Estimated by a model fitted to DFT

V2AlC(0001) with a BaPd(111) overlayer
functional: ML-predicted r²SCAN+rVV10
ideal work of separation (W_sep): 2.4 J m⁻²

V3S(110) with a Cs(100) overlayer
functional: ML-predicted r²SCAN+rVV10
ideal work of separation (W_sep): 0.8 J m⁻²

BaSiF6(11-20) with an Y2BiO2(001) overlayer
functional: ML-predicted r²SCAN+rVV10
remark: this method failed a lab check: work of separation
ideal work of separation (W_sep): 0.7 J m⁻²

Lu(10-11) with a Co2B(110) overlayer
functional: ML-predicted r²SCAN+rVV10
ideal work of separation (W_sep): 4.7 J m⁻²

Sr2PdO3(001) with a Zr5Te6(10-10) overlayer
functional: ML-predicted r²SCAN+rVV10
remark: this method failed a lab check: work of separation
ideal work of separation (W_sep): 0.4 J m⁻²

Cs2TeCl6(100) with a Ni(111) overlayer
functional: ML-predicted r²SCAN+rVV10
remark: this method failed a lab check: work of separation
ideal work of separation (W_sep): 0.4 J m⁻²

WSe2(0001) with a ThSe2(001) overlayer
functional: ML-predicted r²SCAN+rVV10
ideal work of separation (W_sep): 0.4 J m⁻²

HfS2(0001) with a LaTe(100) overlayer
functional: ML-predicted r²SCAN+rVV10
remark: this method failed a lab check: work of separation
ideal work of separation (W_sep): 1.2 J m⁻²

Lu(0001) with a TiB(101) overlayer
functional: ML-predicted r²SCAN+rVV10
ideal work of separation (W_sep): 3.6 J m⁻²

YGe3(010) with a ThRh3(110) overlayer
functional: ML-predicted r²SCAN+rVV10
ideal work of separation (W_sep): 4.5 J m⁻²

Cmmm Ta5B6(111) on P6/mmm TaB2(10-11)
functional: ML-predicted r²SCAN+rVV10
ideal work of separation (W_sep): 3.6 J m⁻²

Sr2ZnN2(001) with a Pt3Si(10-1) overlayer
functional: ML-predicted r²SCAN+rVV10
remark: this method failed a lab check: work of separation
ideal work of separation (W_sep): 2.1 J m⁻²

Sc2Si2O7(010) with a V5Si3(100) overlayer
functional: ML-predicted r²SCAN+rVV10
remark: this method failed a lab check: work of separation
ideal work of separation (W_sep): 2 J m⁻²

CaAl4O7(100) with a MgMoN2(10-10) overlayer
functional: ML-predicted r²SCAN+rVV10
ideal work of separation (W_sep): 1.2 J m⁻²

Im-3m Na(111) on Fm-3m K2Te(111)
functional: ML-predicted r²SCAN+rVV10
remark: this method failed a lab check: work of separation
ideal work of separation (W_sep): 0.4 J m⁻²

BaZnO2(01-12) with a NbO(100) overlayer
functional: ML-predicted r²SCAN+rVV10
remark: this method failed a lab check: work of separation
ideal work of separation (W_sep): 2.2 J m⁻²

MgCl2(0001) with a Ru(0001) overlayer
functional: ML-predicted r²SCAN+rVV10
remark: this method failed a lab check: work of separation
ideal work of separation (W_sep): 0.3 J m⁻²

K(111) with a TaGe2(0001) overlayer
functional: ML-predicted r²SCAN+rVV10
ideal work of separation (W_sep): 1 J m⁻²

Al(001) deposited on MoB2(01−12)
functional: ML-predicted r²SCAN+rVV10
remark: this method has passed no lab check, and failed one on pairs that react
separation work: 3.3 J m⁻²

HfRu(100) with a Hf3AlN(001) overlayer
functional: ML-predicted r²SCAN+rVV10
ideal work of separation (W_sep): 4.9 J m⁻²

I4/mmm TiAl3(101) on C2/c LuNbO4(110)
functional: ML-predicted r²SCAN+rVV10
remark: this method failed a lab check: work of separation
ideal work of separation (W_sep): 1.4 J m⁻²

P-31c Ti3O(10-10) on I4/mcm V5Si3(101)
functional: ML-predicted r²SCAN+rVV10
ideal work of separation (W_sep): 4.3 J m⁻²

MgBe2N2(0001) with a Mo3Si(100) overlayer
functional: ML-predicted r²SCAN+rVV10
remark: this method failed a lab check: work of separation
ideal work of separation (W_sep): 1.5 J m⁻²

ZrGe2(001) with a Nb3Sn(100) overlayer
functional: ML-predicted r²SCAN+rVV10
ideal work of separation (W_sep): 3.2 J m⁻²

Zr(0001) with a CrB4(101) overlayer
functional: ML-predicted r²SCAN+rVV10
ideal work of separation (W_sep): 4.9 J m⁻²

Al4CO4(010) with an IrO2(101) overlayer
functional: ML-predicted r²SCAN+rVV10
remark: this method failed a lab check: work of separation
ideal work of separation (W_sep): 1.8 J m⁻²

ZrB12(100) with a NbP(001) overlayer
functional: ML-predicted r²SCAN+rVV10
ideal work of separation (W_sep): 4.1 J m⁻²

ThGe(100) with a Cr3C2(001) overlayer
functional: ML-predicted r²SCAN+rVV10
ideal work of separation (W_sep): 3.2 J m⁻²

CaTe(100) with a PaAs2(001) overlayer
functional: ML-predicted r²SCAN+rVV10
remark: this method failed a lab check: work of separation
ideal work of separation (W_sep): 0.4 J m⁻²

Pnma Co2Si(101) on I222 Ag2BaSnSe4(010)
functional: ML-predicted r²SCAN+rVV10
remark: this method failed a lab check: work of separation
ideal work of separation (W_sep): 2.1 J m⁻²

Sb2TeSe2(0001) with a Bi2Ir2O7(111) overlayer
functional: ML-predicted r²SCAN+rVV10
remark: this method failed a lab check: work of separation
ideal work of separation (W_sep): 0.7 J m⁻²

PtSn(10-11) with a CuAu(001) overlayer
functional: ML-predicted r²SCAN+rVV10
ideal work of separation (W_sep): 3.1 J m⁻²